Estimates from a network trained on simulations for materials that may not exist.

| crystal | theory | remark | formation energy relative to the pure elements [eV per atom] |
|---|---|---|---|
| a-Ge$_{15}$As$_{24}$Te$_{23}$Se$_{38}$ | ML-r²SCAN+rVV10 | a learned potential made the glass | 0.0 |
| amorphous Hf71H26P3 at 2.215 g/cm³ | ML-r²SCAN+rVV10 | a learned potential made the glass | -0.2 |
| a-(GeO$_{2}$)$_{0.449}$(HfO$_{2}$)$_{0.427}$(Ta$_{2}$O$_{5}$)$_{0.124}$ | ML-r²SCAN+rVV10 | a learned potential made the glass | -2.7 |
| amorphous Si41Hf37Zr22 oxynitride with 24% N | ML-r²SCAN+rVV10 | a learned potential made the glass | -2.9 |
| a-Ti$_{9}$B$_{23}$P$_{10}$C$_{58}$ | ML-DFT-r2SCAN | a learned potential made the glass | 0.0 |
| a-Si24.9Y9.4Ca1.8O60.8N3.2 | ML-r²SCAN+rVV10 | a learned potential made the glass | -3.1 |
| amorphous Si70Hf30 oxide | ML-r²SCAN+rVV10 | a learned potential made the glass | -3.1 |
| a-(Ta$_{2}$O$_{5}$)$_{0.307}$(HfO$_{2}$)$_{0.34}$(SiO$_{2}$)$_{0.353}$ | ML-r²SCAN+rVV10 | a learned potential made the glass | -3.2 |
| a-(Al$_{2}$O$_{3}$)$_{0.63}$(Lu$_{2}$O$_{3}$)$_{0.37}$ | ML-r²SCAN+rVV10 | a learned potential made the glass | -3.4 |
| amorphous W$_{72}$Ni$_{18}$Hf$_{10}$ alloy | ML-DFT-r2SCAN | a learned potential made the glass | 0.3 |
| a-(ZrO$_{2}$)$_{0.61}$(GeO$_{2}$)$_{0.39}$ | ML-r²SCAN+rVV10 | a learned potential made the glass | -2.9 |
| amorphous Zr62Ge33Ni5 oxide | ML-r²SCAN+rVV10 | a learned potential made the glass | -3.0 |